Surrogate-model predictions

Within ML-predicted r²SCAN+rVV10, P42/mnm CoGa3(001) on Pm-3m KMgF3(100) (remark: this method failed a lab check: work of separation) is found to have a work of separation of 0.47 J/m².
the tetragonal Ta<sub>2</sub>B (101)/tetragonal ScVO<sub>4</sub> (101) interface was studied in ML-predicted r²SCAN+rVV10 (remark: this method failed a lab check: work of separation), where its work of separation equals 2.56 J/m².
Within ML-predicted r²SCAN+rVV10, the cubic Mo<sub>3</sub>Al<sub>2</sub>C (100)/tetragonal HgCdTe<sub>2</sub> (001) [zincblende (100)] interface (remark: this method failed a lab check: work of separation) is found to have a work of separation of 1.75 J/m².
Within ML-predicted r²SCAN+rVV10, Pm-3n Mo3Ge(100) on Fm-3m CaO(100) (remark: this method failed a lab check: work of separation) is found to have a work of separation of 1.61 J/m².
Within ML-predicted r²SCAN+rVV10, the hexagonal ZrTe (10-11)/tetragonal FePd (101) interface is found to have a work of separation of 2.68 J/m².
Within ML-predicted r²SCAN+rVV10, P63/mmc TiSe(10-10) on I4/mmm WSi2(001) is found to have a work of separation of 1.49 J/m².
Within ML-predicted r²SCAN+rVV10, the SiC (110) [F-43m]/tetragonal ZnSnAs<sub>2</sub> (110) interface is found to have a work of separation of 2.08 J/m².
Within ML-predicted r²SCAN+rVV10, the hexagonal ZrTe (10-11)/tetragonal Sn (100) interface is found to have a work of separation of 1.76 J/m².
Within ML-predicted r²SCAN+rVV10, the cubic LuMg (100)/cubic LaRh<sub>2</sub> (110) interface is found to have a work of separation of 4 J/m².
Within ML-predicted r²SCAN+rVV10, the tetragonal MnAl (201)/cubic Li<sub>3</sub>Sb (110) interface (remark: this method failed a lab check: work of separation) is found to have a work of separation of 1.43 J/m².
Within ML-predicted r²SCAN+rVV10, P63/mcm Ti5Si3(10-10) on Fm-3m HgPo(110) is found to have a work of separation of 2.52 J/m².
the cubic SrCl<sub>2</sub> (111)/orthorhombic Zn<sub>2</sub>PN<sub>3</sub> (100) interface was studied in ML-predicted r²SCAN+rVV10, where its work of separation equals 0.32 J/m².
Within ML-predicted r²SCAN+rVV10, the hexagonal Zr<sub>3</sub>Al<sub>3</sub>C<sub>5</sub> (0001)/hexagonal MoSe<sub>2</sub> (0001) interface (remark: this method failed a lab check: work of separation) is found to have a work of separation of 1.5 J/m².
P63/mmc ZrNi3(10-11) on P-3m1 MgAl2C2(10-11) was studied in ML-predicted r²SCAN+rVV10 (remark: this method failed a lab check: work of separation), where its work of separation equals 3.24 J/m².
the tetragonal NbRu (111)/hexagonal Os (10-11) interface was studied in ML-predicted r²SCAN+rVV10, where its work of separation equals 5.79 J/m².
Within ML-predicted r²SCAN+rVV10, the cubic Bi<sub>2</sub>Ir<sub>2</sub>O<sub>7</sub> (111)/cubic Nb<sub>3</sub>Sn (111) interface is found to have a work of separation of 3.81 J/m².
Al(001) on TiAl-ended Ti3AlC(001) (antiperovskite structure) was studied in ML-predicted r²SCAN+rVV10 (remark: this method has passed no lab check, and failed one on pairs that react), where its work of separation equals 2.49 J/m².
Pbca ZnSb(010) on P4/nmm AgLaOS(102) was studied in ML-predicted r²SCAN+rVV10, where its work of separation equals 0.68 J/m².
R-3m Bi(01-12) on Pnma Ca2Ge(100) was studied in ML-predicted r²SCAN+rVV10 (remark: this method failed a lab check: work of separation), where its work of separation equals 1.04 J/m².
P42/nmc HfO2(001) on I4/mmm Rb2HgO2(001) was studied in ML-predicted r²SCAN+rVV10, where its work of separation equals 0.29 J/m².
Within ML-predicted r²SCAN+rVV10, the tetragonal FePt (001)/hexagonal Nb<sub>3</sub>Te<sub>4</sub> (10-10) interface is found to have a work of separation of 2.12 J/m².
a Hf (0001) coating on SrF<sub>2</sub> (111) was studied in ML-predicted r²SCAN+rVV10 (remark: this method failed a lab check: a work of adhesion's change between two substrates), where its work of separation equals 0.79 J/m².
the cubic PtIn<sub>2</sub> (111)/cubic GaSb (111)B interface was studied in ML-predicted r²SCAN+rVV10 (remark: this method failed a lab check: work of separation), where its work of separation equals 1.26 J/m².
the cubic Al (100)/trigonal La<sub>2</sub>O<sub>2</sub>S (01-11) interface was studied in ML-predicted r²SCAN+rVV10 (remark: this method failed a lab check: work of separation), where its work of separation equals 0.89 J/m².